Estimates, from a fitted model

For each compound: ML-estimated forbidden gap [electronvolts]; ML-estimated coefficient of linear thermal expansion [10⁻⁶/K]; ML-estimated Debye temperature [K]; ML-estimated maximum zone-centre phonon frequency [wavenumbers]; ML-estimated volume per atom [Å³]
LiIN0.8O3.2: 3.32, 32.4, 226, 1189, 14.89
Na3O8Pd8Se2Tl: 0.83, 16.4, 277, 591, 14.26
SbS0.97O0.03Br: 2.15, 24.2, 161, 358, 26.5
Nd2MoS6: 1.51, 12.5, 283, 437, 21.7
As2Ba2Mg: 1.18, 14.4, 214, 250, 31.7
CaLa2O10Zr3: 5.06, 9.8, 508, 754, 13.85
AlRbTe2: 2.61, 29.1, 144, 348, 36.0
CuGe2N2O2: 2.25, 5.3, 419, 968, 12.95
Na0.5GePb1.75S3O: 2.29, 14.7, 197, 702, 23.1
S4Ta: 1.13, 16.6, 197, 525, 21.8
Ge2LiNi3O6: 2.67, 11.2, 456, 800, 10.85
YAg0.45Cu2.55Te3: 0.45, 14.3, 209, 197, 23.6
ZnCd0.05Hg0.95Te2: 0.72, 6.6, 170, 185, 30.7
BrO8Se3Sr3: 4.32, 20.4, 282, 786, 16.81
N0.8S0.2: 4.34, 37.9, 203, 1951, 15.37
CdCe2S5Sr (I4/mcm, no. 140): 2.24, 13.5, 268, 329, 24.2